Crystal, Space group, Functional, Largest electromechanical coupling k_t² [%]
S2ZrO8, Pmn2_1, ML-r2SCAN meta-GGA, 0.2
LiHoMgWN4, Pc, ML-r2SCAN meta-GGA, 8.5
Ni3Ti2O7, Cmc21, ML-r2SCAN meta-GGA, 8.9
InSnF7, P2_1, ML-r2SCAN meta-GGA, 0.7
BaCaMgNAs, Cmc21, ML-r²SCAN+rVV10 and r²SCAN, 4.9
BaSrMgAsP, Cmc2_1, ML-r²SCAN+rVV10 and r²SCAN, 4.8
Sr3CaNb2Pt6S16, F222, ML-r²SCAN and HSE06, 0.2
Ca4MgBeCr2N8, Pmn21, ML-r2SCAN meta-GGA, 4.9